Surrogate-model predictions

Compound & Functional & Remark & Work of separation [J/m²] \\
\hline
CsCl-type TmTl(100) grown on α-B6O(01-12) & estimated r2SCAN+rVV10 & this method failed a lab check: work of separation & 3.86 \\
tetragonal CsAuCl3(112) grown on rhombohedral RbDyO2(10-14) & estimated r2SCAN+rVV10 & - & 0.41 \\
CrB-type TaB(001) grown on β′-NbRu(110) & estimated r2SCAN+rVV10 & - & 5.68 \\
Ca(111)/V2C(110) (ζ-Fe2N type) & estimated r2SCAN+rVV10 & this method has passed no lab check, and failed one on pairs that react & 2.27 \\
orthorhombic Ni2Ge(001) grown on tetragonal CdZnTe2(112) [zincblende (110)] & estimated r2SCAN+rVV10 & this method failed a lab check: work of separation & 1.67 \\
tetragonal Zr2Si(101) grown on trigonal TiSe2(0001) & estimated r2SCAN+rVV10 & - & 1.68 \\
Os(0001)/PbWO4(101) (scheelite type) & estimated r2SCAN+rVV10 & this method failed a lab check: a work of adhesion's change between two substrates & 0.88 \\
cubic CuBr(110) grown on cubic KMgF3(110) & estimated r2SCAN+rVV10 & - & 0.38 \\
orthorhombic SrNbO3(010) grown on hexagonal PtSb(10-11) & estimated r2SCAN+rVV10 & - & 1.69 \\
tetragonal WSi2(101) grown on hexagonal NaO(10-10) & estimated r2SCAN+rVV10 & this method failed a lab check: work of separation & 2.55 \\
Pnma FeB(001) on P21/c Ba2TiO4(010) & estimated r2SCAN+rVV10 & this method failed a lab check: work of separation & 0.73 \\
rhombohedral Y2C(0001) grown on cubic LaH2(111) & estimated r2SCAN+rVV10 & - & 1.41 \\
tetragonal WSi2(001) grown on orthorhombic CrB(111) & estimated r2SCAN+rVV10 & - & 3.64 \\
cubic AlP(110) grown on tetragonal CuAlSe2(103) & estimated r2SCAN+rVV10 & - & 0.86 \\
Au(111) on MoSi-ended Mo3Si(001) (A15 structure) & estimated r2SCAN+rVV10 & this method has passed no lab check, and failed one on pairs that react & 2.87 \\
tetragonal Ba4As2O(001) grown on cubic PbTe(100) & estimated r2SCAN+rVV10 & - & 0.75 \\